NaBaBr3 in Pnma, (101) surface
functional: ML-r2SCAN
VBM depth below vacuum: 6.74 eV

K2Al2O(OH)6 in No. 41, (171) face
functional: ML-r²SCAN+rVV10
VBM depth below vacuum: 5.22 eV

HgGeI2 in No. 51, (001) face
functional: ML-r²SCAN+rVV10
VBM depth below vacuum: 5.42 eV

KAg2SbS4 in No. 8, (041) face
functional: ML-r²SCAN+rVV10
VBM depth below vacuum: 4.85 eV

RbPrC2S6 in No. 14, (100) face
functional: ML-r2SCAN
remark: 4f levels left out
VBM depth below vacuum: 5.60 eV

La2ScAlO6 in No. 87, (101) face
functional: ML-r2SCAN
VBM depth below vacuum: 4.67 eV

LiInS2 in I-42d, (001) surface
functional: ML-r2SCAN
VBM depth below vacuum: 6.00 eV

LaFeO3 in Pnma, (121) surface
functional: ML-r²SCAN+U
VBM depth below vacuum: 5.69 eV

NiCo4O5 in No. 87, (001) face
functional: ML-r²SCAN+U
VBM depth below vacuum: 4.58 eV

CsCrO2 in No. 166, (0001) face
functional: ML-r2SCAN
VBM depth below vacuum: 1.56 eV

Mg3Be3Te2O4 in No. 160, (11-20) face
functional: ML-r2SCAN
VBM depth below vacuum: 4.46 eV

BaIn4O7 in No. 15, (001) face
functional: ML-r²SCAN+U
VBM depth below vacuum: 5.68 eV